Machine-learning estimates, not calculations

Q: What does ML-predicted r2SCAN+rVV10 give for Pm-3m NiAl(111) on Fd-3m Bi2Ru2O7(111)?
A: The ideal work of separation (W_sep) is 3.1 J/m2.

Q: What does ML-predicted r2SCAN+rVV10 give for cubic Nb3Sn(110) with a fcc Co(110) overlayer?
A: The ideal work of separation (W_sep) is 4.7 J/m2.